Learned estimates of DFT results:

[ML-DFT (r2SCAN)] amorphous SiO2–HfO2 dielectric stack incorporating a layer of B–Dy–O with cation fractions of 75% B and 25% Dy (remark: a learned potential made the glass; this method failed a lab check; the HfO2 is largely crystalline): ΔV_th = -0.23 V
[ML-r²SCAN+rVV10 with HSE06 band edges] tetragonal ThAsI [P4/nmm], point defect Nb_Th, defect formation energy minimized over growth conditions (remark: further charges may be stable): energy of defect formation with the Fermi level at the gap centre = 1.8 eV
[ML-DFT (r2SCAN)] Rh2IrSe6 [C2/m]: elastic shear modulus = 58 GPa
[ML-DFT (r2SCAN)] cubic Rb3TlF4 [Pm-3m], (100) face, from the bulk band edges: IP = 4.6 eV